Machine-learning estimates for known or invented materials (not calculations)

compound	symmetry	system	theory	remark	result
amorphous Ga10Sb14Se59Te17	-	-	an ML model of a learned potential	-	density 5.01 g/cm³
hexagonal Rb2Ba8ZrCuAs7	P6322	-	ML-r2SCAN+rVV10	-	electron effective mass m* 1.25 m_e
Cd0.75Mg0.25Te/Hg0.5625Mg0.4375Te on CdTe(110)	-	-	ML-HSE06+SOC	this method failed a lab check	electron barrier from Cd0.75Mg0.25Te into Hg0.5625Mg0.4375Te -0.52 eV
a-Y0.6Sm0.4O1.5 deposited on SiGe	-	-	ML-r2SCAN with hybrid band edges	a learned potential made the glass; this method failed a lab check; 4f levels left out	electron barrier from SiGe into Y0.6Sm0.4O1.5 1.91 eV
Co4Pd	R-3m	(11-20) surface	an ML model of the study of adsorption in HSE06 (starting from r2SCAN's structures)	-	HSE06 adsorption energy of H -0.60 eV
rhombohedral Mg7GeRu2O11	R-3	temperature: 300	ML-r2SCAN	-	mean κ_lat at 300 K with no phonon–isotope scattering (r2SCAN phonon BTE) 10.1 W m⁻¹ K⁻¹
a-Al2O3–La2O3–Ta2O5 (58 mol% Al2O3, 21 mol% La2O3, 21 mol% Ta2O5)	-	-	an ML model of a learned potential	-	density 5.18 g/cm³
SiCu2Te4	R-3m	Si and Cu on each other's sites, charge: 0	ML-r2SCAN+rVV10	-	site-exchange energy for two neighboring atoms 0.84 eV
hexagonal RbBaB3O6	P6322	-	ML-r2SCAN	without LO-TO splitting	maximum zone-center phonon frequency (no LO-TO splitting) 1495 cm⁻¹
orthorhombic SrMg2P2 (102)	Pnma	-	ML-r2SCAN	-	E_vac − E_VBM 3.69 eV
orthorhombic NbFeNiRu	Pmmm	-	ML-r2SCAN	-	ωp 4.78 eV
monoclinic C9H12N2O4	P21	-	ML-r2SCAN+rVV10	-	hole effective mass 9.2 m_e
monoclinic Pm3CO2	C2/c	-	ML-r2SCAN	without LO-TO splitting	maximum zone-center phonon frequency (no LO-TO splitting) 516 cm⁻¹
triclinic AgP15	P-1	Si_P	ML-r2SCAN+rVV10 with HSE06 band edges	further charges may be stable	transition level ε(0/−1) measured from the VBM 0.66 eV
wurtz-stannite Li2CdSnS4	-	-	ML-r2SCAN	-	εs 7.6
rhombohedral ordered MnFe2Al0.5In0.5	R-3m	-	ML-r2SCAN	-	estimated VBM–CBM gap 0.00 eV